Surrogate-model predictions

estimated r2SCAN+rVV10 predicts that the Mn3Ga (001)/SrRuO3 (010) interface has a separation work of 4.87 J m-2. estimated r2SCAN+rVV10 gives the monoclinic MoO2 (100)/NdGaO3 (110) interface (remark: this method failed a lab check: work of separation) a separation work of 1.85 J m-2.